Crystal; Space group; Theory; Bulk modulus B [GPa]
U6Ge2Te3Se; C2/m; ML-DFT-r2SCAN; 61